Surrogate-model predictions

According to ML-predicted r2SCAN+rVV10, YOF(0001) covered by Zr(0001) (remark: this method failed a lab check: a work of adhesion's change between two substrates) has a W_sep of 0.84 J m-2. According to ML-predicted r2SCAN+rVV10, rhombohedral KErS2(10-14) with a β-Co(110) overlayer (remark: this method failed a lab check: work of separation) has a W_sep of 1.33 J m-2.